Estimated by a model fitted to DFT

According to ML-HSE06, a nearest-neighbor pair of a W atom occupying a Hf site and As at an O site in monoclinic HfO2 (P21/c) has a binding energy (positive if they attract) (As_O(-1) + W_Hf(-1) + e⁻ → As_O–W_Hf(-3)) of 0.87 eV.